Surrogate-model predictions

hexagonal Nb2AlC(0001)/orthorhombic potassium niobate (010)
functional: ML-estimated r2SCAN+rVV10
remark: this method failed a lab check: work of separation
work of interfacial separation: 2.2 J/m2